compound, space group, system, method, remark, result
Ag (110) (Fm-3m)/CaIn2P2 (0001) (P63/mmc) Schottky contact, -, -, ML-r2SCAN+rVV10 with HSE06 band edges, this method failed a lab check, n-type SBH 1.17 eV
rhombohedral Ni18Ge7Si2, "R3m, #160", (11-20) surface, ML-RPBE, -, energy of adsorption of CO (GGA-RPBE) -1.55 eV
film of SrSn2As2 (0001) (R-3m) on MgTa2O6 (100) (P42/mnm), -, -, ML-r2SCAN+rVV10, this method failed a lab check, ideal work of separation (W_sep) 0.29 J/m^2
TaSb7Se13, R3m, "neutral Se vacancy, Se-rich", ML-r2SCAN+rVV10, -, formation energy E_f 1.51 eV